NbRhGe (F-43m, cubic) by ML-r²SCAN (remark: without LO-TO splitting) → top zone-centre optical mode 234 cm-1
YAg3Sc2Se6 (C2/m, monoclinic), (010) surface plane by ML-r2SCAN+rVV10 → ionisation energy 5.60 eV
antifluorite K2S (110)/trigonal SrSb2O6 (10-11) heterojunction by ML-r2SCAN+rVV10 with HSE06 band edges → valence band step from SrSb2O6 to K2S 2.29 eV
MAX-phase Zr2InN (0001)/chalcopyrite AgGaTe2 (110) by ML-r2SCAN+rVV10 with HSE06 band edges (remark: this method failed a lab check) → barrier height Φ_Bn 0.15 eV
a-Ta13.2La11.2Hf8.6O67 by ML-r2SCAN with HSE06's shift (remark: a learned potential made the glass; this method failed a lab check) → estimated Tauc bandgap E_g 5.06 eV
BiFeO3 (Pna21, orthorhombic), Bi_Fe + Fe_Bi antisite pair, charge: 0 by ML-r²SCAN → formation energy of a close antisite pair 2.26 eV
Ag (Fm-3m), dilute Ti solute by ML-r²SCAN → heat of solution with respect to the pure elemental solute 0.60 eV
Nb4N5/Si (001), with As segregated at the interface by ML-r²SCAN → specific interfacial energy 1.41 J/m^2
Sn15SiS32 (R-3m, rhombohedral), Sn vacancy migration, ion charge: 1, path: the easiest by ML-HSE06 on a learned potential's paths → diffusion energy barrier 1.25 eV
TiO2 (C2/m, monoclinic), H interstitial by ML-r2SCAN with HSE06 band edges (remark: further charges may be stable) → trap level E_t − E_v (+/0) 3.92 eV
LaSn2Al (Pnma, orthorhombic), Al_Sn + Sn_Al antisite pair, charge: 0 by ML-r²SCAN → formation energy of a close antisite pair 0.65 eV
Tl2ZrF6 (P42/mnm, tetragonal) by ML-HSE → ion-clamped dielectric constant 2.57